ML-HSE06+SOC predicts that In0.8125Ga0.1875As/Al0.25Ga0.75Sb on InP(001) (remark: this method failed a lab check) has an electron barrier from the first layer into the second of 1.04 eV.
ML-r²SCAN+rVV10 predicts that Sc2Ti2O3 (space group C2/m, No. 12) has a shear modulus of 101 GPa.
ML-r²SCAN+rVV10 with HSE06 band edges gives trigonal SiO2(01-11) on an orthorhombic ScAlN2(010) [wurtzite (10-10)] substrate, fit 3 a valence offset (film less substrate) of -2.92 eV.
ML-r²SCAN+rVV10 predicts that Au(111) bonded to SrO-terminated SrTiO3(001) (cubic perovskite structure) (remark: this method failed a lab check) has a work of separation of 0.77 J/m².
ML-r²SCAN predicts that the (103) surface of Sc6Pt5Zn (space group Immm) has a surface energy of 1.40 J/m2.
ML-r²SCAN+rVV10 predicts that CsYCdBr6 (space group P312, No. 149) has an electron effective mass of 0.71 m_e.
ML-r²SCAN gives SrAl(BO3)F2 (space group P-62c, No. 190) a mean lattice thermal conductivity with one isotope of each element at 300 K by the Boltzmann equation in r2SCAN of 1.81 W/(m K).
an ML model of a dielectric-dependent hybrid+SOC predicts that the interface of SrZrO3 with Ba0.5Pb0.5TiO3 on BaSnO3(001) (remark: this method failed a lab check) has an electron barrier from the first layer into the second of -2.05 eV.